compound, method, remark, work of interfacial separation [J m-2]
P42/mnm RuO2(110) on I-42d MgGeP2(110), ML-r²SCAN+rVV10, this method failed a lab check, 2.11
HfC(100) deposited on CaSe(100), ML-r²SCAN+rVV10, this method failed a lab check, 0.66